Calculated results with some random noise added

Within approximate HSE06, fluorine on the nitrogen site in α-GaN is found to have a (2+/0) thermodynamic transition level above the valence band edge of 3.13 eV. Within approximate HSE06, Hf on Zr's site next to Ti on Zr's site in monoclinic ZrO2 (P21/c) is found to have a (-/2-) thermodynamic transition level above the valence band edge of 4.46 eV. Within approximate HSE06, hafnium on the aluminum site neighboring magnesium on the aluminum site in θ-Al2O3 (C2/m) is found to have an E_bind (energy cost of separating the pair) for Hf_Al^- + Mg_Al^- -> (Hf_Al–Mg_Al)^2- of -0.21 eV. O on C's site next to a vacancy of C in 3C-SiC (F-43m) was studied in approximate HSE06, where its E_bind (energy cost of separating the pair) for O_C^2+ + V_C^+ -> (O_C–V_C)^3+ equals -0.33 eV. Within approximate HSE06, silicon on the hafnium site neighboring tantalum on the hafnium site in HfO2 (hafnium oxide) (Pca2_1) is found to have a (2+/+) thermodynamic transition level above the valence band edge of 0.59 eV. Within approximate HSE06, sulfur on the nitrogen site neighboring zinc on the aluminum site in wurtzite AlN is found to have a (+/0) thermodynamic transition level above the valence band edge of 0.64 eV. Au on Si's site next to Ga on Si's site in diamond cubic Si (Fd-3m) was studied in approximate HSE06, where its E_bind (energy cost of separating the pair) for neutral pair from neutral constituents equals 0.79 eV. Within approximate HSE06, Br_i diffusion in hexagonal BN (singly positive) is found to have a migration energy for two-dimensional diffusion in the (0 0 1) plane of 0.19 eV.